Compound & Space group & Theory & Stiffness matrix element C11 [GPa] \\
\hline
CaAlPd6 & P-6m2 & ML-r²SCAN & 185 \\
monoclinic Rh5Ge3 & #15 & ML-r²SCAN & 296 \\
SrCa2Ti3Mn3P3 & F222 & ML-r²SCAN & 136 \\
Sc3RhGaSb2Ge2 & Amm2 & ML-r²SCAN & 135 \\